Estimates for ideal, clean interfaces

compound	theory	remark	work of separation per unit area [J/m2]
Fm-3m YSb(100) on a Cmce P(010) substrate	estimated r2SCAN+rVV10	this method failed a lab check: work of separation	0.5